{"formula": "(SF3)(BF4)", "sg": "P23", "xc": "ML-DFT (r2SCAN)", "modulus of rigidity (G) [GPa]": 3.73}
{"formula": "Ca3Ge2", "sg": "R-3, No. 148", "xc": "ML-DFT (r2SCAN)", "modulus of rigidity (G) [GPa]": 26.5}
{"formula": "Rb2GeSe3", "sg": "P-1, No. 2", "xc": "ML-r²SCAN+D4", "modulus of rigidity (G) [GPa]": 7.0}
{"formula": "Li2PbI4", "sg": "R-3m, No. 166", "xc": "ML-r²SCAN+rVV10", "modulus of rigidity (G) [GPa]": 7.7}
{"formula": "RbCu2NbTe4", "sg": "Ama2, No. 40", "xc": "ML-DFT (r2SCAN)", "modulus of rigidity (G) [GPa]": 9.1}
{"formula": "LiBe5P2N7", "sg": "Pnma, No. 62", "xc": "ML-DFT (r2SCAN)", "modulus of rigidity (G) [GPa]": 178}
{"formula": "Ba6Ag5Au", "sg": "Cmmm, No. 65", "xc": "ML-DFT (r2SCAN)", "modulus of rigidity (G) [GPa]": 12.5}
{"formula": "MgPdIn2", "sg": "Cmcm, No. 63", "xc": "ML-DFT (r2SCAN)", "modulus of rigidity (G) [GPa]": 25.6}
{"formula": "Li4ScFe3", "sg": "Immm, No. 71", "xc": "ML-DFT (r2SCAN)", "modulus of rigidity (G) [GPa]": 23.0}
{"formula": "Y16Hf15ZrO56", "sg": "R-3m", "xc": "ML-DFT (r2SCAN)", "modulus of rigidity (G) [GPa]": 99}
{"formula": "BaCaGa4O8", "sg": "P-31m, No. 162", "xc": "ML-DFT (r2SCAN)", "modulus of rigidity (G) [GPa]": 48.1}
{"formula": "Sr2IrPtIn4", "sg": "P2_1, No. 4", "xc": "ML-DFT (r2SCAN)", "modulus of rigidity (G) [GPa]": 26.7}